Learned estimates of DFT results for possibly hypothetical materials.

[ML-hybrid DFT (HSE06)] SbScO3 [C2/c]: static k value = 18.7
[ML-HSE06 with spin–orbit coupling] Si0.5Ge0.5/Si0.0625Ge0.84375Sn0.09375 on Si0.59Ge0.41(001) (remark: this method failed a lab check): VBM of Si0.5Ge0.5 relative to Si0.0625Ge0.84375Sn0.09375 = -0.68 eV